Values estimated by a neural network:

Pd2As on Ge(111); ML-r²SCAN; interface energy 0.10 J/m^2
LaS on SiGe(001); ML-r²SCAN; interface energy 0.72 J/m^2
TiPdGe on BAs(110); ML-r²SCAN; interface energy 1.19 J/m^2
PtSi on F-terminated diamond(001); ML-r²SCAN; interface energy -2.80 J/m^2
GdSi on AlN(10-10); ML-r²SCAN; interface energy 1.74 J/m^2
MnSi on InGaP2(001); ML-r²SCAN; interface energy 1.87 J/m^2
Yb3Si5 on c-BN(001); ML-r²SCAN; interface energy 3.73 J/m^2
NbN on 3C-SiC(110); ML-r²SCAN; interface energy 0.75 J/m^2
BeAu on Si(111); ML-r²SCAN; interface energy 0.65 J/m^2
YPt2 on ZnS(110); ML-r²SCAN; interface energy 0.08 J/m^2
RuB2 on CdSe(000-1); ML-r²SCAN; interface energy 1.55 J/m^2
YSb on Si(001); ML-r²SCAN; interface energy 1.01 J/m^2
TaPt3 on c-BN(001); ML-r²SCAN; interface energy 4.30 J/m^2
Hf2Pd on ZnO(000-1); ML-r²SCAN; interface energy -4.55 J/m^2
BaSi on diamond(111); ML-r²SCAN; interface energy 3.39 J/m^2
VRh3 on ZnO(000-1); ML-r²SCAN; interface energy 1.15 J/m^2
VIr3 on 3C-SiC(110); ML-r²SCAN; interface energy 2.12 J/m^2
NbRh on In2AsP(001); ML-r²SCAN; interface energy 0.26 J/m^2
La4Rh3 on AlGaN2(10-10); ML-r²SCAN; interface energy 0.18 J/m^2
Be on ZnO(000-1); ML-r²SCAN; interface energy -4.40 J/m^2
ScAs on 6H-SiC(000-1); ML-r²SCAN; interface energy 2.17 J/m^2
Li on AlN(000-1); ML-r²SCAN; interface energy 1.16 J/m^2
La5Si3 on GaP(001); ML-r²SCAN; interface energy -1.12 J/m^2
YB2 on GaP(110); ML-r²SCAN; interface energy 0.43 J/m^2